Estimated by a model fitted to DFT

Q: What does estimated r2SCAN+rVV10 give for the orthorhombic NaAlF4(010)/HfO2(110) [Pca2_1] interface?
A: The interface separation energy is 1.47 J m⁻².

Task: estimate the estimated r2SCAN+rVV10 result for Cmcm YGe3(001) on F-43m NiMnSb(111).
Answer: interface separation energy 2.65 J m⁻²

Q: What does estimated r2SCAN+rVV10 give for Immm Rb2PtS2(001) on R-3m LiCoO2(10-14)?
A: The interface separation energy is 0.45 J m⁻².

Q: What does estimated r2SCAN+rVV10 give for the hexagonal Ti2AlC(0001)/cubic Mo(110) interface?
A: The interface separation energy is 4.89 J m⁻².